Surrogate-model predictions for materials that may not exist (not calculations):

Calculations on a N-on-O substitution (NO) in Sc3YO6 in P2_1/m with an ML model of the study of a defect (r2SCAN, against HSE06's band edges) (remark: further charges may be stable) yield a mid-gap defect formation energy in the most favourable chemical-potential limit of 1.8 eV.
With an ML model of the study of a defect (r2SCAN, against HSE06's band edges), we obtain for an interstitial Li atom (Li_i) in MoK3N3 in P2_1/c (remark: further charges may be stable) a mid-gap defect formation energy in the most favourable chemical-potential limit of 0.2 eV.
Calculations on interstitial H in YOF in R-3m with an ML model of the study of a defect (r2SCAN, against HSE06's band edges) (remark: further charges may be stable) yield a mid-gap defect formation energy in the most favourable chemical-potential limit of 1.6 eV.
Calculations on a Mg-on-Dy substitution (MgDy) in Bi2DyO4I in P4/mmm (in the growth that favours it most) with ML-r2SCAN with HSE06 band edges (remark: further charges may be stable) yield an energy of defect formation with the Fermi level at the gap centre of 1.4 eV.
Calculations on an As-on-P substitution (AsP) in CoP2 in P2_1/c (in the growth that favours it most) with ML-r2SCAN with HSE06 band edges (remark: further charges may be stable) yield an energy of defect formation with the Fermi level at the gap centre of 0.1 eV.
With an ML model of the study of a defect (r2SCAN+rVV10, against HSE06's band edges), we obtain for interstitial Cl in As4S4 in P21/c (remark: further charges may be stable) a mid-gap defect formation energy in the most favourable chemical-potential limit of 1.4 eV.
With ML-r2SCAN with HSE06 band edges, we obtain for a vacant C site (VC) in C8H5ClO3 in P2_1/c (in the growth that favours it most) (remark: further charges may be stable) an energy of defect formation with the Fermi level at the gap centre of 0.5 eV.
With ML-r2SCAN with HSE06 band edges, we obtain for K on Sr's site in Ba2SrO3 in Immm (in the growth that favours it most) (remark: further charges may be stable) an energy of defect formation with the Fermi level at the gap centre of -0.7 eV.
Calculations on an interstitial O atom (O_i) in BiSb7Te12 in C2/m with an ML model of the study of a defect (r2SCAN+rVV10, against HSE06's band edges) (remark: further charges may be stable) yield a mid-gap defect formation energy in the most favourable chemical-potential limit of 1.1 eV.
With ML-r2SCAN with HSE06 band edges, we obtain for Y on Ba's site in Ba2ZnSi2O7 in C2/c (in the growth that favours it most) (remark: further charges may be stable) an energy of defect formation with the Fermi level at the gap centre of 0.6 eV.
With ML-r2SCAN+rVV10 with HSE06 band edges, we obtain for a P-on-Tl antisite defect (PTl) in InTlP2S6 in P-1 (in the growth that favours it most) (remark: further charges may be stable) an energy of defect formation with the Fermi level at the gap centre of 1.4 eV.
With ML-r2SCAN with HSE06 band edges, we obtain for a vacant Ir site (VIr) in IrLaSrH6Te in P2/m (in the growth that favours it most) (remark: further charges may be stable) an energy of defect formation with the Fermi level at the gap centre of 2.5 eV.